ML estimates for possibly hypothetical materials (not simulated directly):

InAsWO6 (P42nm) / ML-r²SCAN+U / average electron effective mass 2.00 m₀